According to ML-RPBE, the Nb3W(110) surface (space group No. 225) has a ΔE_N (RPBE) of -2.05 eV. According to ML-RPBE, the Ge2LaTi(001) surface (space group No. 59) has a ΔE_ads(OOH) at the RPBE level of 2.11 eV. At the ML-BEEF-vdW, on RPBE's structures level, the FeIr3(111) surface (space group No. 221) shows an adsorption energy ΔE_O calculated with the BEEF-vdW functional of 0.30 eV. At the ML model of the study of adsorption in HSE06 (starting from r2SCAN's structures) level, the CoFe2Ni2(112) surface (space group No. 139) shows an adsorption energy E_ads of H2O calculated with the HSE06 hybrid functional of -0.53 eV. According to an ML model of the study of adsorption in HSE06+D4 (starting from r2SCAN's structures), the Ca3Pt2(10-11) surface (space group No. 148) has a HSE06-D4 Ead of H of -0.62 eV. According to an ML model of the study of adsorption in HSE06+D4 (starting from r2SCAN+rVV10's structures), the FeTa4Zn(101) surface (space group No. 124) has a HSE06-D4 Ead of O of -2.84 eV. According to ML-RPBE, the FeSn3Y3(201) surface (space group No. 12) has a ΔE_O (RPBE) of -1.87 eV. According to ML-RPBE, the InW8(11-20) surface (space group No. 148) has a ΔE_O (RPBE) of -1.71 eV.